{"formula": "monolayer Bi2Se3 on Mo(110)", "xc": "ML-r2SCAN+rVV10", "unrelaxed work of separation [J/m²]": 4.78}
{"formula": "Au", "sg": "Fm-3m", "case": "dilute Cr solute", "xc": "ML-r2SCAN", "heat of solution from its element [eV]": -0.25}
{"formula": "F-43m BeSe(110) on Fm-3m Cs2SnCl6(110), fit 2", "xc": "ML-r2SCAN+rVV10 with HSE06 band edges", "valence offset (film less substrate) [eV]": 2.59}
{"formula": "MgS0.3125Te0.6875/In0.25Al0.75As0.1875Sb0.8125 interface on a (001) InAs substrate", "xc": "ML-HSE06+SOC", "remark": "this method failed a lab check", "electron barrier from the first layer into the second [eV]": -0.01}